| Formula | Functional | Remark | Electron tunneling barrier [eV] |
|---|---|---|---|
| GaN/Ca0.7Si0.3O0.95N0.24 interface | ML-r2SCAN with hybrid band edges | a learned potential made the glass; this method failed a lab check | 1.55 |
| GaN/AlNbO4 interface | ML-r2SCAN with hybrid band edges | a learned potential made the glass; this method failed a lab check | 1.34 |
| amorphous Nb0.8P0.2O2.5 on InAs | ML-r2SCAN with hybrid band edges | a learned potential made the glass; this method failed a lab check | 2.09 |
| amorphous Nb0.8Y0.2Te2.3 on InSb | ML-r2SCAN with hybrid band edges | a learned potential made the glass; this method failed a lab check | 1.92 |